Mn6SiGeO8F4 [R-3m]; ML-HSE06 hybrid DFT; ε∞: 3.06
Ni3Sn4(100) [C2/m] contact on Mg2Si(111) [Fm-3m]; ML-r²SCAN+rVV10 with HSE06 band edges (remark: this method failed a lab check); ΦBn: 0.14 eV